1. NbVS2Br6O2F8 (Pm): ML-DFT (r2SCAN) shear modulus G 4.79 GPa
2. Ca6Rh2N (P2_1/c): ML-DFT (r2SCAN) shear modulus G 18.4 GPa
3. TaNbCo3Te2Au3 (P6_3/mmc): ML-DFT (r2SCAN) shear modulus G 33.9 GPa
4. Mg2CuAg7Ir2 (I4/mcm): ML-DFT (r2SCAN) shear modulus G 40.8 GPa
5. Sb3Pd12Rh4S4 (Cmmm): ML-DFT-PBEsol shear modulus G 43.1 GPa
6. Mn3GeN4 (Cm): ML-DFT (r2SCAN) shear modulus G 52 GPa
7. Ni3Hf (P6_3/mmc): ML-DFT (r2SCAN) shear modulus G 87 GPa
8. Y2Au4HgSi3 (P-4m2): ML-DFT (r2SCAN) shear modulus G 32.3 GPa
9. Cu5WSi4 (P4/m): ML-DFT (r2SCAN) shear modulus G 68 GPa
10. NiIr2Cu (I-4m2): ML-DFT (r2SCAN) shear modulus G 115 GPa
11. Sr3TiO5 (P4/mmm): ML-DFT (r2SCAN) shear modulus G 62 GPa
12. V3MoB4 (Imm2): ML-DFT (r2SCAN) shear modulus G 239 GPa